Estimated by a model fitted to DFT

wurtzite AlN [P6_3mc], Na(i)-B(Al) pair by ML-estimated HSE06 -> pairing energy (energy cost of separating the pair) for (B(Al)–Na(i))• from B(Al)× + Na(i)• 0.46 eV
diamond-cubic Ge [Fd-3m], interstitial Cr next to interstitial Li by ML-predicted HSE06 (remark: shallow levels aren't counted) -> trap depth Ec − Et (+1/+2) 0.42 eV
wurtzite GaN [P6_3mc], Ti(Ga)-Si(Ga) pair by ML-predicted HSE06 -> pairing energy (energy cost of separating the pair) for (Si(Ga)–Ti(Ga))•• from Si(Ga)• + Ti(Ga)• -0.43 eV
O2Ti [P4_2/mnm], Cr(i) migration, rutile, doubly positive by ML-predicted HSE06 -> migration barrier 1.64 eV
GeO2 [P4_2/mnm], I(i) migration, rutile, singly positive by ML-predicted HSE06 -> migration barrier 0.96 eV
zincite (OZn), Cl(O)-Cd(Zn) pair by estimated HSE06 -> pairing energy (energy cost of separating the pair) for neutral pair from neutral constituents 0.01 eV
zincblende CSi, P(C)-Be(Si) pair by estimated HSE06 -> pairing energy (energy cost of separating the pair) for (Be(Si)–P(C))• from Be(Si)× + P(C)• 1.1 eV
bixbyite In2O3, Te(O)-Te(O) pair by ML-estimated HSE06 -> pairing energy (energy cost of separating the pair) for neutral pair from neutral constituents 0.4 eV
α-Al2O3, Zr(Al)-Ag(Al) pair by ML-HSE06 (remark: shallow levels aren't counted) -> trap level Et − Ev (-2/-1) 7.04 eV
beta-N4Si3 [P6_3/m], S(N)-Hf(Si) pair by ML-predicted HSE06 -> pairing energy (energy cost of separating the pair) for Fermi energy at mid-gap 0.1 eV
rutile SnO2 [P42/mnm], C on O's site next to interstitial vanadium (V, which isn't a vacancy) by ML-estimated HSE06 (remark: shallow levels aren't counted) -> trap level Et − Ev (+7/+8) 0.56 eV
YOF [R-3m], Sn migration by the interstitial mechanism, rhombohedral, charge +2 by estimated r2SCAN -> migration barrier 1.91 eV